Estimated by a model fitted to DFT

Task: estimate the ML-predicted r²SCAN+rVV10 result for Sc(0001) on a CoSi₂(110) substrate (remark: this method has passed no lab check, and failed one on pairs that react).
Answer: ideal work of separation 4.26 J/m^2

Q: What does ML-predicted r²SCAN+rVV10 give for Fm-3m Cs₂GeF₆(110) on top of I4/mmm PbF₄(001)?
A: The ideal work of separation is 0.26 J/m^2.

Q: What does ML-predicted r²SCAN+rVV10 give for Pm-3m Cu3Au(100) on Pm-3m TiRu(111)?
A: The ideal work of separation is 3.89 J/m^2.

Task: estimate the ML-predicted r²SCAN+rVV10 result for Fddd TiGe₂(010) on top of Fm-3m ThN(111).
Answer: ideal work of separation 2.67 J/m^2

Task: estimate the ML-predicted r²SCAN+rVV10 result for P2₁/m HfTe₃(001) on top of Im-3m V(110).
Answer: ideal work of separation 2.32 J/m^2

Q: What does ML-predicted r²SCAN+rVV10 give for I4/mcm BaTe₂(112) on top of P-4m2 AlGaAs₂(100) [zincblende (110)]?
A: The ideal work of separation is 0.76 J/m^2.

Q: What does ML-predicted r²SCAN+rVV10 give for Fm-3m HoS(100) on top of Fd-3m Fe₃O₄(100)?
A: The ideal work of separation is 2.15 J/m^2.

Task: estimate the ML-predicted r²SCAN+rVV10 result for I4/mmm NbPd3(001) on Fm-3m Ag(110).
Answer: ideal work of separation 3.08 J/m^2

Q: What does ML-predicted r²SCAN+rVV10 give for P4/mmm BaNb7O9(001) on Pm-3m TiRu(100)?
A: The ideal work of separation is 3.93 J/m^2.

Task: estimate the ML-predicted r²SCAN+rVV10 result for Fm-3m TaC(100) on top of I4/mmm Ba₂ZrS₄(001) (remark: this method failed a lab check: work of separation).
Answer: ideal work of separation 0.87 J/m^2

Task: estimate the ML-predicted r²SCAN+rVV10 result for P6/mmm NdGa₂(0001) on top of F-43m InP(111)B (remark: this method failed a lab check: work of separation).
Answer: ideal work of separation 2.76 J/m^2

Q: What does ML-predicted r²SCAN+rVV10 give for Fd-3m CoCr₂O₄(100) on top of P4₂/nmc HfO₂(001)?
A: The ideal work of separation is 2.38 J/m^2.

Q: What does ML-predicted r²SCAN+rVV10 give for Im-3m Ta(110) on top of Pnnm FeP₂(010) (remark: this method failed a lab check: work of separation)?
A: The ideal work of separation is 4.21 J/m^2.

Task: estimate the ML-predicted r²SCAN+rVV10 result for Rh(111) on a W₂B(101) substrate (remark: this method has passed no lab check, and failed one on pairs that react).
Answer: ideal work of separation 5.51 J/m^2

Task: estimate the ML-predicted r²SCAN+rVV10 result for P-31m CaSb₂O₆(10-11) on top of P6₃/mmc InSe(0001).
Answer: ideal work of separation 0.3 J/m^2

Task: estimate the ML-predicted r²SCAN+rVV10 result for P4/nmm ZrSiSe(001) on top of Fm-3m PbS(100) (remark: this method failed a lab check: work of separation).
Answer: ideal work of separation 0.34 J/m^2